Nb6Mn3SiSe8O6 (space group #14), at 300 K by ML-r2SCAN meta-GGA -> isotopically pure lattice thermal conductivity 5 W m-1 K-1
C16H17N (space group #4) by ML-r2SCAN meta-GGA -> directionally averaged lattice thermal conductivity κl at 300 K for a monoisotopic composition (Peierls–Boltzmann equation, r2SCAN) 1.3 W m-1 K-1
Cu12Zr5Sr18O40 (space group #164) by ML-r2SCAN meta-GGA -> directionally averaged lattice thermal conductivity κl at 300 K for a monoisotopic composition (Peierls–Boltzmann equation, r2SCAN) 2.4 W m-1 K-1
HfBa4O6 (space group #167) by ML-r2SCAN meta-GGA -> directionally averaged lattice thermal conductivity κl at 300 K for a monoisotopic composition (Peierls–Boltzmann equation, r2SCAN) 2.2 W m-1 K-1
V4SrCaN8 (space group #162) by ML-r2SCAN meta-GGA -> directionally averaged lattice thermal conductivity κl at 300 K for a monoisotopic composition (Peierls–Boltzmann equation, r2SCAN) 6 W m-1 K-1
Ce3MgAlS7 (space group Imm2), at 300 K by ML-r2SCAN meta-GGA -> isotopically pure lattice thermal conductivity 1.6 W m-1 K-1
La2Sb2O7 (space group P1), at 300 K by ML-r2SCAN meta-GGA -> isotopically pure lattice thermal conductivity 1.8 W m-1 K-1
Li5AlO4 (space group Pmmn), at 300 K by ML-r2SCAN meta-GGA -> isotopically pure lattice thermal conductivity 10 W m-1 K-1
V7BeMg32O40 (space group #83), at 300 K by ML-r2SCAN+U -> isotopically pure lattice thermal conductivity 29 W m-1 K-1
ZrMg4N4 (space group #2), at 300 K by ML-r2SCAN meta-GGA -> isotopically pure lattice thermal conductivity 7 W m-1 K-1
RuMg2O4 (space group #137), at 300 K by ML-r2SCAN meta-GGA -> isotopically pure lattice thermal conductivity 14 W m-1 K-1
FeLi3N2 (space group #206), at 300 K by ML-r2SCAN meta-GGA -> isotopically pure lattice thermal conductivity 11 W m-1 K-1
NaO2 (space group #227), at 300 K by ML-r2SCAN+U -> isotopically pure lattice thermal conductivity 2.8 W m-1 K-1
SnPt3K2Se6 (space group #164) by ML-r2SCAN meta-GGA -> directionally averaged lattice thermal conductivity κl at 300 K for a monoisotopic composition (Peierls–Boltzmann equation, r2SCAN) 1.8 W m-1 K-1
GeP2O6F2 (space group #147), at 300 K by ML-r2SCAN+rVV10 -> isotopically pure lattice thermal conductivity 7 W m-1 K-1
CsHSi2O5 (space group #62), at 300 K by ML-r2SCAN+U -> isotopically pure lattice thermal conductivity 1.3 W m-1 K-1
Mg2CaCs2Te3S (space group #5), temperature: 300 by ML-r2SCAN meta-GGA -> directionally averaged lattice thermal conductivity κl at 300 K for a monoisotopic composition (Peierls–Boltzmann equation, r2SCAN) 0.7 W m-1 K-1
Al5AuS8 (space group #216), at 300 K by ML-r2SCAN meta-GGA -> isotopically pure lattice thermal conductivity 2.0 W m-1 K-1
W2In2ScCsO11 (space group #2) by ML-r2SCAN meta-GGA -> directionally averaged lattice thermal conductivity κl at 300 K for a monoisotopic composition (Peierls–Boltzmann equation, r2SCAN) 2.2 W m-1 K-1
WTiSrO6 (space group #149), at 300 K by ML-r2SCAN meta-GGA -> isotopically pure lattice thermal conductivity 3.0 W m-1 K-1
RhAlS3 (space group #161), temperature: 300 by ML-r2SCAN+rVV10 -> directionally averaged lattice thermal conductivity κl at 300 K for a monoisotopic composition (Peierls–Boltzmann equation, r2SCAN) 18 W m-1 K-1
SrCaMgN2 (space group P2/c) by ML-r2SCAN+rVV10 -> directionally averaged lattice thermal conductivity κl at 300 K for a monoisotopic composition (Peierls–Boltzmann equation, r2SCAN) 5 W m-1 K-1
half-Heusler NiHfSi, at 300 K by ML-r2SCAN meta-GGA -> isotopically pure lattice thermal conductivity 28 W m-1 K-1
YbMoO4F (space group P21/c) by ML-r2SCAN meta-GGA -> directionally averaged lattice thermal conductivity κl at 300 K for a monoisotopic composition (Peierls–Boltzmann equation, r2SCAN) 2.7 W m-1 K-1
Ra2SrNi4Pd2F24 (space group P1) by ML-r2SCAN meta-GGA -> directionally averaged lattice thermal conductivity κl at 300 K for a monoisotopic composition (Peierls–Boltzmann equation, r2SCAN) 1.2 W m-1 K-1
Fe2Se3S (space group #31), at 300 K by ML-r2SCAN+rVV10 -> isotopically pure lattice thermal conductivity 26 W m-1 K-1
Ga2LiHS3 (space group #71), at 300 K by ML-r2SCAN meta-GGA -> isotopically pure lattice thermal conductivity 5 W m-1 K-1
Ga3GeCN3 (space group #31), temperature: 300 by ML-r2SCAN meta-GGA -> directionally averaged lattice thermal conductivity κl at 300 K for a monoisotopic composition (Peierls–Boltzmann equation, r2SCAN) 157 W m-1 K-1
Ca2GeSe4 (space group #107) by ML-r2SCAN+rVV10 -> directionally averaged lattice thermal conductivity κl at 300 K for a monoisotopic composition (Peierls–Boltzmann equation, r2SCAN) 0.7 W m-1 K-1
Na2TiP2 (space group Ibam), at 300 K by ML-r2SCAN+rVV10 -> isotopically pure lattice thermal conductivity 2.6 W m-1 K-1
ScTlO3 (space group P63cm), at 300 K by ML-r2SCAN meta-GGA -> isotopically pure lattice thermal conductivity 2.8 W m-1 K-1
ThSeS (space group #62), at 300 K by ML-r2SCAN meta-GGA -> isotopically pure lattice thermal conductivity 2.5 W m-1 K-1